{"formula": "K₃Sb₂(NO₃)₃F₆", "sg": "C2/c", "xc": "ML-r²SCAN", "modulus of rigidity [GPa]": 7.9}